# Surrogate-model predictions for known or invented materials

ML-r²SCAN+rVV10 run on Cr(110) in contact with SrO(001) (rock salt structure) (remark: this method failed a lab check) finished: ideal work of separation = 1.08 J m⁻²
ML-r²SCAN+rVV10 run on Ir(111) on CaO(001) (rock salt structure) (remark: this method failed a lab check) finished: ideal work of separation = 1.04 J m⁻²
ML-r²SCAN+rVV10 run on Al(001) in contact with C-terminated MoC(0001) (tungsten carbide structure) (remark: this method failed a lab check) finished: ideal work of separation = 5.36 J m⁻²
ML-r²SCAN+rVV10 run on Ce(001) in contact with ZnWO4(010) (wolframite structure) (remark: this method failed a lab check) finished: ideal work of separation = 2.10 J m⁻²
ML-r²SCAN+rVV10 run on Sc(0001) in contact with TiO2-terminated SrTiO3(001) (cubic perovskite structure) (remark: this method failed a lab check) finished: ideal work of separation = 3.28 J m⁻²
ML-r²SCAN+rVV10 run on NiAl(110) on ZnF2(110) (rutile structure) (remark: this method failed a lab check) finished: ideal work of separation = 0.74 J m⁻²
ML-r²SCAN+rVV10 run on Bi(0001) in contact with LaAlO3(10−10) (rhombohedral perovskite structure) (remark: this method failed a lab check) finished: ideal work of separation = 0.35 J m⁻²
ML-r²SCAN+rVV10 run on Ba(110) on Mo2N(100) (anti-anatase structure) (remark: this method failed a lab check) finished: ideal work of separation = 1.74 J m⁻²
ML-r²SCAN+rVV10 run on Ga(010) in contact with ZnF2(110) (rutile structure) (remark: this method failed a lab check) finished: ideal work of separation = 0.69 J m⁻²
ML-r²SCAN+rVV10 run on Na(110) in contact with Ti-terminated TiB2(0001) (aluminium diboride structure) (remark: this method failed a lab check) finished: ideal work of separation = 1.44 J m⁻²
ML-r²SCAN+rVV10 run on Sb(0001) on MgAl2O4(001) (spinel structure) (remark: this method failed a lab check) finished: ideal work of separation = 0.31 J m⁻²
ML-r²SCAN+rVV10 run on Ce(001) in contact with In2O3(110) (bixbyite structure) (remark: this method failed a lab check) finished: ideal work of separation = 3.13 J m⁻²
ML-r²SCAN+rVV10 run on Pd(001) in contact with Ni2Si(101) (Co2Si structure) (remark: this method failed a lab check) finished: ideal work of separation = 4.02 J m⁻²
ML-r²SCAN+rVV10 run on Au(111) in contact with RuB2(110) (ruthenium diboride structure) (remark: this method failed a lab check) finished: ideal work of separation = 2.66 J m⁻²
ML-r²SCAN+rVV10 run on Ag(111) in contact with CaZrO3(001) (orthorhombic perovskite structure) (remark: this method failed a lab check) finished: ideal work of separation = 0.80 J m⁻²
ML-r²SCAN+rVV10 run on Cd(0001) in contact with LaAlO3(10−10) (rhombohedral perovskite structure) (remark: this method failed a lab check) finished: ideal work of separation = 0.58 J m⁻²